At the ML-r2SCAN+rVV10 level, tetragonal Y<sub>7</sub>ScTa<sub>2</sub>Sb<sub>10</sub> (space group P-4m2) shows an ε<sub>1</sub> at 633 nm of 7.7.
According to ML-r2SCAN, orthorhombic Al<sub>2</sub>MnMg (space group Cmm2) has an ε<sub>1</sub> at 633 nm of -2.3.
At the ML-r2SCAN level, trigonal Ca<sub>3</sub>Pd<sub>2</sub>Cu<sub>2</sub>Sb<sub>4</sub> (space group P-3m1) shows an ε<sub>1</sub> at 633 nm of 8.9.
According to ML-r2SCAN, Ti2Mo3Al4 (space group Fmmm) has an ε<sub>1</sub> at 633 nm of 0.5.
At the ML-r2SCAN level, Ca8Zr5Al6Zn8Rh (space group P63mc) shows an ε<sub>1</sub> at 633 nm of -3.0.
At the ML-r2SCAN level, orthorhombic CaAuSc<sub>4</sub> (space group Cmcm) shows an ε<sub>1</sub> at 633 nm of -3.9.
According to ML-r2SCAN, hexagonal EuIn<sub>2</sub> (space group P6<sub>3</sub>/mmc) has an ε<sub>1</sub> at 633 nm of 5.9.
At the ML-r2SCAN level, tetragonal Ca<sub>2</sub>Dy<sub>4</sub>Cu<sub>4</sub>Ag<sub>12</sub>Pd (space group P4/mmm) shows an ε<sub>1</sub> at 633 nm of -8.9.
According to ML-r2SCAN, orthorhombic Sm<sub>2</sub>Ru (space group Pnma) has an ε<sub>1</sub> at 633 nm of 5.2.
According to ML-r2SCAN, orthorhombic CuNi<sub>3</sub>Pt<sub>5</sub>Rh<sub>3</sub> (space group Cmmm) has an ε<sub>1</sub> at 633 nm of -20.4.
At the ML-r2SCAN level, orthorhombic SrCa<sub>3</sub>LaAl<sub>9</sub> (space group Immm) shows an ε<sub>1</sub> at 633 nm of -0.5.
At the ML-r2SCAN level, tetragonal LaSc<sub>2</sub>Ga (space group P4/mmm) shows an ε<sub>1</sub> at 633 nm of -5.0.
According to ML-r2SCAN, monoclinic Y<sub>5</sub>HfN<sub>4</sub> (space group C2/m) has an ε<sub>1</sub> at 633 nm of -1.1.
At the ML-r2SCAN level, orthorhombic Ca<sub>2</sub>ScNi<sub>2</sub> (space group Immm) shows an ε<sub>1</sub> at 633 nm of -3.7.
According to ML-r2SCAN, orthorhombic Ti<sub>2</sub>Cu<sub>4</sub>NiSn<sub>2</sub>Rh (space group Pca2<sub>1</sub>) has an ε<sub>1</sub> at 633 nm of 2.5.
At the ML-r2SCAN level, cubic Nb<sub>7</sub>V<sub>7</sub>GaCo<sub>17</sub> (space group F-43m) shows an ε<sub>1</sub> at 633 nm of 5.4.
At the ML-r2SCAN level, YFeP2 (space group R-3m) shows an ε<sub>1</sub> at 633 nm of 4.0.
According to ML-r2SCAN, tetragonal SrGaAl (space group P4/nmm) has an ε<sub>1</sub> at 633 nm of 11.5.
At the ML-r2SCAN level, cubic Zr<sub>3</sub>Al<sub>4</sub>Tc<sub>2</sub>SnBi<sub>2</sub> (space group Fm-3m) shows an ε<sub>1</sub> at 633 nm of 8.7.
According to ML-r2SCAN, tetragonal Sr<sub>2</sub>Mg<sub>2</sub>ZrSc<sub>4</sub>N (space group P4mm) has an ε<sub>1</sub> at 633 nm of -2.8.
At the ML-r2SCAN level, rhombohedral ZrSc<sub>3</sub>Ni<sub>5</sub>Pt<sub>11</sub> (space group R-3m) shows an ε<sub>1</sub> at 633 nm of -4.1.
According to ML-r2SCAN, CaPd3 (space group P63/mmc) has an ε<sub>1</sub> at 633 nm of -3.1.
According to ML-r2SCAN, rhombohedral NaCu<sub>4</sub>Bi<sub>2</sub> (space group R-3m) has an ε<sub>1</sub> at 633 nm of 6.4.
At the ML-r2SCAN+U level, trigonal GdCoAgO<sub>6</sub> (space group P-31c) shows an ε<sub>1</sub> at 633 nm of 4.7.
According to ML-r2SCAN, monoclinic Ca<sub>9</sub>Al<sub>2</sub>Sn<sub>5</sub>Ir<sub>2</sub> (space group P2<sub>1</sub>/m) has an ε<sub>1</sub> at 633 nm of 4.7.
According to ML-r2SCAN, orthorhombic Ca<sub>2</sub>Ru<sub>4</sub>IrGe<sub>4</sub> (space group Fmmm) has an ε<sub>1</sub> at 633 nm of 1.3.
At the ML-r2SCAN level, hexagonal Ti<sub>6</sub>SeTe<sub>2</sub> (space group P-62m) shows an ε<sub>1</sub> at 633 nm of -2.4.
According to ML-r2SCAN, monoclinic Y<sub>2</sub>RhGa (space group P2<sub>1</sub>/m) has an ε<sub>1</sub> at 633 nm of -4.9.
At the ML-r2SCAN level, orthorhombic Mg<sub>5</sub>Cu<sub>5</sub>Si<sub>2</sub>Pd<sub>4</sub> (space group Pmmn) shows an ε<sub>1</sub> at 633 nm of -10.0.
At the ML-r2SCAN level, ZnSn6Ge3N2 (space group P21/m) shows an ε<sub>1</sub> at 633 nm of 6.7.
At the ML-r2SCAN level, BaPd2Zn3 (space group P6/mmm) shows an ε<sub>1</sub> at 633 nm of -9.5.
According to ML-r2SCAN+rVV10, Ca2AuAs (space group Amm2) has an ε<sub>1</sub> at 633 nm of 12.1.